glassy Zr₂₂.₆W₁₁.₁O₄₁.₈N₂₄.₅ by ML-r2SCAN+rVV10 (remark: a learned potential made the glass) -> density 6.4 g/cm³